| compound | symmetry | system | functional | remark | (+1/0) thermodynamic transition level above the valence band edge [eV] |
|---|---|---|---|---|---|
| ZnRh2Se4 | Fd-3m | interstitial H | ML-DD-RSH-CAM | further charges may be stable | 0.85 |
| rhombohedral MgTiO3 | R-3 | Li_i center | ML-hybrid DFT (HSE06) | further charges may be stable | 4.38 |
| hexagonal ScAl3C3 | P63/mmc | P_C center | ML-r2SCAN with HSE06 band edges | further charges may be stable | 0.71 |
| orthorhombic MgSe2O5 | Pbcn | F_O center | ML-r2SCAN with HSE06 band edges | further charges may be stable | 2.21 |
| Be2GeON2 | Cmc21 | Sb on Ge's site | ML-hybrid DFT (HSE06) | further charges may be stable | 3.75 |
| monoclinic CsAlTe3 | P21/c | Te_Al center | ML-r2SCAN+rVV10 with HSE06 band edges | further charges may be stable | 0.62 |
| Zr2WO4(PO4)2 | Pbcn | Ta on O's site | ML-hybrid DFT (HSE06) | further charges may be stable | 3.92 |
| stannite Cu2CdGeTe4 | - | Cd_Cu center | ML-hybrid DFT (HSE06) | further charges may be stable | 0.68 |
| monoclinic V2O3(SeO3)2 | P21/c | Li_i center | ML-r2SCAN+rVV10 with HSE06 band edges | further charges may be stable | 2.51 |
| chalcopyrite BeSnP2 | - | Sb_Sn center | ML-r2SCAN with HSE06 band edges | further charges may be stable | 1.27 |
| tetragonal Mg2B24C | P-4n2 | H_i center | ML-DD-RSH-CAM | further charges may be stable | 2.45 |
| trigonal Y2O3 | P-3m1 | Hf_Y center | ML-hybrid DFT (HSE06) | further charges may be stable | 5.24 |
| monoclinic Cu3AgP8 | P21/c | P_i center | ML-r2SCAN with HSE06 band edges | further charges may be stable | 0.66 |
| orthorhombic Ga2SbAsSe2 | Pbam | N_Se center | ML-DD-RSH-CAM | further charges may be stable | 0.12 |
| cubic ZrOSe | P213 | Zr_i center | ML-hybrid DFT (HSE06) | further charges may be stable | 2.44 |
| monoclinic GaTaO4 | P2/c | Cl_O center | ML-r2SCAN with HSE06 band edges | further charges may be stable | 4.48 |
| triclinic XeTe4O4F20 | P-1 | V_F center | ML-DD-RSH-CAM | further charges may be stable | 4.96 |
| MgGeSbP | I212121 | Mg vacancy | ML-hybrid DFT (HSE06) | further charges may be stable | 0.28 |
| CaZn2As2 | P-3m1 | Zn on As's site | ML-hybrid DFT (HSE06) | further charges may be stable | 0.38 |
| CNAS (Ca3Al3NbSi2O14) | - | F_O center | ML-r2SCAN with HSE06 band edges | further charges may be stable | 4.48 |
| trigonal KY2AsTe2 | P-3m1 | V_As center | ML-r2SCAN with HSE06 band edges | further charges may be stable | 1.07 |
| rhombohedral BaTl2O(BO3)2 | R32 | Br_O center | ML-DD-RSH-CAM | further charges may be stable | 3.94 |
| orthorhombic TlVO(SO4)2 | P212121 | Si_V center | ML-r2SCAN with HSE06 band edges | further charges may be stable | 0.94 |
| hexagonal SnSe2 | P63mc | V_Se center | ML-DD-RSH-CAM | further charges may be stable | 1.05 |